Sr4Cu2TeMoO12 (P4/m, No. 83), at a temperature of 300 K; ML-DFT (r2SCAN); median lifetime (heat carriers): 2.95 ps
Ba2BeCrS4 (Fddd); ML-r2SCAN+rVV10; vibrational free energy (200 K): 15.8 meV/atom
Sc2Al10InCuMo2 (P4/mmm, No. 123); ML-DFT (r2SCAN); lowest plasmon: 16.1 eV
La2Mn2Al (C2/c); ML-DFT (r2SCAN); largest atomic moment: 3.9 μB
Hf7SnO16 (P1, No. 1); ML-DFT (r2SCAN); largest longitudinal e: 1.59 C/m²
Ta2VGeMo2 (C2, No. 5); ML-DFT (r2SCAN); lowest plasma frequency: 2.98 eV
melt-quenched amorphous SiCN (atomic ratio Si:C:N = 36:41:23, 2.550 g/cm3); ML-r2SCAN+rVV10 (remark: a learned potential made the glass); mean bond length: 1.751 Å
Rb4BaSi3S9 (R3, No. 146); ML-DFT (r2SCAN); vibrational free energy (600 K): -157 meV/atom
BaCaZrIn3Au5 (P-62m); ML-DFT (r2SCAN); reflectance (633 nm): 57.0 %
NaSnVO5 (C2/c, No. 15); ML-r2SCAN shifted to the HSE06 gap; onset of direct absorption at 10 per μm: 4.86 eV
HfTbNiN (P2_1/m, No. 11); ML-DFT (r2SCAN); reflectance (633 nm): 49.4 %
Gd4Cd3Ge6O21 (I4_1/acd, No. 142); ML-DFT (r2SCAN); gap slope with pressure: 30 meV/GPa